According to ML-r2SCAN meta-GGA, BaNiZnGa2 [P4/mmm] has a compression modulus of 67 GPa. According to ML-r2SCAN meta-GGA, ZrNi2Si2 on ZnO(0001) has an interfacial energy of -1.57 J m-2. At the ML model of a dielectric-dependent hybrid + SOC level, a BaSn0.25Ti0.75O3/BiAl0.25Sc0.75O3 heterostructure on a (001) SrTiO3 substrate (remark: this method failed a lab check) shows a hole barrier from BaSn0.25Ti0.75O3 into BiAl0.25Sc0.75O3 of -1.12 eV. At the ML-r2SCAN meta-GGA level, PdP [Cmc21] shows an electrical resistivity at 300 K of 63 micro-ohm cm.